Machine-learning estimates, not calculations

Formula; Space group; System; Theory; Remark; Result
monoclinic HfO2; -; substitutional C on the Hf site as a nearest neighbour of one Nb atom in place of a host Hf atom; ML-estimated HSE06; shallow levels aren't counted; E_C − ε(-3/-4) 0.54 eV
4H-SiC; -; 1NN complex of F at a site normally held by C with a single Cu interstitial; estimated HSE06; shallow levels aren't counted; depth of the +1/0 level below the CBM 1.06 eV
alpha-GaN; -; Te_N-H_i pair; ML-estimated HSE06; shallow levels aren't counted; ε(+2/0) referenced to the valence band edge 2.15 eV
c-BN; -; In on B's site next to W on B's site; ML-estimated HSE06; shallow levels aren't counted; E(0/-1) − E_VBM 4.93 eV
θ-Al2O3; -; one I atom in place of a host O atom and substitutional Zn on the Al site on neighbouring sites; ML-predicted HSE06; shallow levels aren't counted; E(+1/0) − E_VBM 1.38 eV
ZrO2; P42/nmc; migration of interstitial ruthenium, tetragonal, charge +3; surrogate r2SCAN; -; diffusion barrier 2.64 eV
HfZrO4; Pc; interstitial Fe beside a C_i interstitial, an ordered alloy; ML-predicted HSE06; shallow levels aren't counted; ε(+5/+2) − E_V 2.73 eV
CuAu-type InGaAs2; -; N at a site normally held by As with the Ga vacancy as its nearest neighbour, an ordered alloy; ML-HSE06; -; binding energy (positive if they attract) (between neutral defects) 0.33 eV
zinc-blende ZnS; -; nearest-neighbor pair of Ca at a Zn site and a Be atom occupying a Zn site; estimated HSE06; -; binding energy (positive if they attract) (Be_Zn(0) + Ca_Zn(0) → Be_Zn–Ca_Zn(0)) 0.19 eV
zinc blende indium phosphide; F4̄3m, no. 216; substitutional antimony impurity at the indium site neighboring a vanadium interstitial defect; surrogate hybrid DFT (HSE06); -; association energy (positive = bound) for (Sb_In–vanadiumᵢ)³⁺ formed from Sb_In²⁺ + vanadiumᵢ⁺ -0.48 eV
crystalline InGaZnO4, with Ga and Zn ordered in rows; -; extra Zn atom between lattice sites in the first coordination shell of a single Zn interstitial; estimated HSE06; shallow levels aren't counted; +4/+2 level, VBM-referenced 2.04 eV
quartz (SiO2); P3221; Sr on Si's site next to Zr on Si's site; estimated HSE06; shallow levels aren't counted; location of ε(+1/0) above the valence band edge 0.97 eV
2H-AlN; -; Ta-on-Al substitution adjacent to Cr at an interstitial site; ML-HSE06; shallow levels aren't counted; CBM-referenced depth of ε(+1/0) 1.4 eV
silicon; -; complex of the F_i defect and interstitial Cl at nearest-neighbour separation; ML-predicted HSE06; -; binding energy (positive if they attract) (between neutral defects) 1.94 eV